A fitted model's guesses for known or invented materials:

[ML-r2SCAN+rVV10 with HSE06 band edges] monoclinic ScAl3N4(010) [wurtzite (11-20)]/monoclinic As2Te3(001) interface: valence offset (film less substrate) = -1.72 eV